{"compound": "KB9H14", "space_group": "P-1", "method": "ML-r2SCAN shifted to the HSE06 gap", "Abbe number": 39.1}
{"compound": "In2TeS2", "space_group": "I41md", "system": "neutral S vacancy", "method": "ML-r2SCAN", "change of the net moment by a vacancy [μB]": 0.000}